Estimates, from a fitted model

# ML-estimated band gap [eV]; ML-estimated θ_D [K]; ML-estimated average volume per atom [Å³]; ML-estimated formation enthalpy per atom [eV/atom]
KV2Br2.88Cl0.12O13: 2.48 270 15.41 -0.84
ordered TlInTe0.5S1.5 (C2/c): 1.93 150 27.8 -0.55
Al3F2Te2TaO4: 1.90 290 17.73 -2.63
As2Cs2Rb2S5: 2.80 140 33.4 -1.02
Eu2S3: 1.69 260 22.3 -2.18
EuLiS4Si: 1.99 270 21.5 -1.51
GeAsRu: 0.57 380 16.10 -0.34
Ba3Cr2O31V10: 1.55 360 14.23 -2.58
Cs5La0.2P4Bi0.8O12: 4.24 220 19.80 -2.46
H3Tm: 2.47 430 9.09 -0.63
HgSe7Si2Tl4: 1.69 130 27.6 -0.45
K1.9Br0.1P3: 1.48 260 28.2 -0.56
BiOCl0.33I0.67: 1.87 160 22.5 -1.12
MnSSb: 1.08 270 20.7 -0.56
Zn0.1In0.9Te0.02As0.98: 0.57 240 27.4 -0.29
Sr2Mn2As1.2Sb0.8Se: 0.81 250 26.2 -1.09
CaSe0.7S0.3: 4.01 350 25.1 -2.37
F13O6Ta: 3.93 170 14.73 -0.86
LaH0.97I0.03F10B2: 9.09 270 12.83 -3.25
Nd4O4S3: 2.65 320 18.61 -3.13
Cl13CsSb4: 3.73 150 30.1 -1.14
CCs2Li2O6Re: 2.61 240 15.83 -1.94
FeKLi3S3: 2.06 330 19.59 -1.30
KNb0.47Ta0.53O3: 3.23 510 12.81 -2.88
EuKSiTe4: 1.21 140 34.9 -0.98
Ag2Ga2GeO6: 3.00 300 13.60 -1.55
FeNaO8Te2: 2.39 430 12.18 -1.40
P63mc Zn4Ca0.2Fe0.8S5: 2.69 320 19.89 -0.99
Cu2CrTaO6: 1.93 470 10.45 -2.00
Ga3Ag3GeSe8: 1.87 200 24.3 -0.49
Ge0.77TePb0.23: 0.51 180 29.0 -0.25
Na3Ta2As0.03S11P0.97: 2.24 210 23.3 -0.91